Calculated results with some random noise added

Indium in place of one silicon atom next to a silicon vacancy in diamond cubic Si was studied in approximate HSE06, where its charge transition level (+1/0) below the conduction band minimum equals 0.21 eV.